According to ML-r2SCAN, NbFePt (Imma) has an rms Fermi velocity ⟨v_F²⟩^(1/2) of 2.3 ×10⁵ m/s. According to ML-r2SCAN with spin–orbit coupling, Ca11(CN2)2N6 (P42/mnm) has a valence-band spin splitting of 0.0 meV. At the ML-r2SCAN+rVV10 and r2SCAN level, Al2CaBa2N4 (C2/m) shows a mean longitudinal optical phonon energy of 52 meV. At the ML-r2SCAN level, Sc3In4Ba2Ge (P-4m2) shows a σ_abs/V for a small spherical nanoparticle in water at λ = 700–1350 nm of 5.6 μm²/μm³.